tetragonal Th2Ir3PdGa4 [P-4m2, No. 115] by ML-r²SCAN => DOS(E_F) (with SOC) 0.604 per eV per atom
tetragonal Ba2Ni3CuAs4 [P-4m2, No. 115] by ML-r²SCAN => ω_p,min 2.33 eV